Properties predicted by machine learning for known or invented materials (not simulated directly).

Calculations on a film of Ir(111) on NbC(110) with ML-r2SCAN+rVV10 (remark: this method failed a lab check) yield a work of separation of 4.90 J/m².

Calculations on tetragonal Al3Fe9S16 [P-4m2, tetragonal] with ML-r²SCAN yield a shear modulus of 27.2 GPa.

Calculations on trigonal Ga2RbCsS2Cl4 [P3_1, trigonal] with ML-HSE yield a predicted band gap of 4.42 eV.

Calculations on monoclinic Sn2NbSe3 [P2_1/m, monoclinic] with ML-r2SCAN+rVV10 yield a predicted band gap of 0.00 eV.

With ML-r²SCAN, we obtain for rhombohedral Al35Mg5Sr32 [R-3, rhombohedral] a mean linear thermal expansion at 300 K of 15.5 ppm/K.

With ML-HSE, we obtain for a P-on-Al antisite defect (P_Al) in tetragonal BAlP2 [P-4m2, tetragonal] (remark: further charges may be stable) a transition level above valence band (0/-1) of 1.72 eV.

Calculations on monoclinic W11Cu21Se4S40 [C2, monoclinic] with ML-r²SCAN yield a bulk modulus of 22.2 GPa.

Calculations on Sb31Se66Si3 glass with ML-HSE (remark: a learned potential made the glass) yield a predicted gap without tail states of 1.65 eV.

With ML-r²SCAN, we obtain for a film of largely disordered ReCa on a-ZrO2, interfacial oxygen 2 nm⁻² (remark: a learned potential made the glass; this method failed a lab check) an effective work function of 3.47 eV.

Calculations on a film of crystalline Ti3PbN4 on a-Al2O3 with ML-r²SCAN (remark: a learned potential made the glass; this method failed a lab check) yield an effective work function of 3.71 eV.

With ML-r²SCAN, we obtain for tetragonal CuLaOTe [P4/nmm, tetragonal] a mean lattice thermal conductivity with one isotope of each element at 300 K by the Boltzmann equation in r2SCAN of 2.02 W/(m K).

With ML-r²SCAN, we obtain for LiTl2GdF6 [I4/m] a hole mass of 2.30 m_e.